tetragonal Y-Rh-Ga compound Y₂RhGa₂ (P4/mbm)
functional: ML-r²SCAN
Im ε_inter at ħω = 1 eV: 28.6

monoclinic Ni₃ClSi₄ (Pm)
functional: ML-r²SCAN
Im ε_inter at ħω = 1 eV: 16.3

tetragonal Zr₂Nb₃Al₆InRe (P4/mmm)
functional: ML-r²SCAN
Im ε_inter at ħω = 1 eV: 41.4

tetragonal zirconium cobalt rhodium silicide (ZrCoRhSi₂) (I4̄m2)
functional: ML-r²SCAN
Im ε_inter at ħω = 1 eV: 32.1

orthorhombic In-Ga-Al compound In₆GaAl₅ (Immm)
functional: ML-r²SCAN
Im ε_inter at ħω = 1 eV: 60

tetragonal Hf-Ni-Rh-Be compound HfNi₂RhBe (P4/mmm)
functional: ML-r²SCAN
Im ε_inter at ħω = 1 eV: 20.7

orthorhombic Sr-Al-Zn-Cu compound Sr₅Al₁₂Zn₄Cu₁₆ (Cmmm)
functional: ML-r²SCAN
Im ε_inter at ħω = 1 eV: 35.2

tetragonal Ag-Pt-La compound Ag₄PtLa₅ (P4/mmm)
functional: ML-r²SCAN
Im ε_inter at ħω = 1 eV: 19.0

Sr2Pt6P5 (I4/mmm)
functional: ML-r²SCAN
Im ε_inter at ħω = 1 eV: 23.7

Ta3Zn2RhAu3 (I4/m)
functional: ML-r²SCAN
Im ε_inter at ħω = 1 eV: 37.5

hexagonal SeFe₂Cu₃ (P6/mmm)
functional: ML-r²SCAN
Im ε_inter at ħω = 1 eV: 32.9

hexagonal Y₅ScSi₄Ni₄Ge₃ (P6̄2m)
functional: ML-r²SCAN
Im ε_inter at ħω = 1 eV: 20.7

hexagonal Fe-Ni-Pd-Pt compound Fe₄NiPd₃Pt₈ (P6₃/mmc)
functional: ML-r²SCAN
Im ε_inter at ħω = 1 eV: 42.4

rhombohedral Sc-Pt-Sn compound Sc₃Pt₄Sn (R3̄m)
functional: ML-r²SCAN
Im ε_inter at ħω = 1 eV: 40.7

Ti6SnS6O2 (P-3)
functional: ML-r²SCAN
Im ε_inter at ħω = 1 eV: 19.5

Sc2TiFePd12 (R3)
functional: ML-r²SCAN
Im ε_inter at ħω = 1 eV: 29.4

Ru2Mg2Si (P4/mbm)
functional: ML-r²SCAN
Im ε_inter at ħω = 1 eV: 12.9

LaCuAgGa2 (C2/m)
functional: ML-r²SCAN
Im ε_inter at ħω = 1 eV: 32.2

tetragonal YAl₆V₄Ga₂Ir₂ (P4₂/m)
functional: ML-r²SCAN
Im ε_inter at ħω = 1 eV: 32.2

monoclinic In₃Ga₂Cu₄Si₃Ag₈ (C2/m)
functional: ML-r²SCAN
Im ε_inter at ħω = 1 eV: 46.6

orthorhombic Y₅S₂Bi₂ (Cmce)
functional: ML-r2SCAN+rVV10
Im ε_inter at ħω = 1 eV: 23.0

orthorhombic La₄AgGeIn (Cmcm)
functional: ML-r²SCAN
Im ε_inter at ħω = 1 eV: 33.9

Sr6Sc2GaSbPt2 (Pm)
functional: ML-r²SCAN
Im ε_inter at ħω = 1 eV: 20.0

Zr28Ti2Cu7BN14 (Cmm2)
functional: ML-r²SCAN
Im ε_inter at ħω = 1 eV: 35.8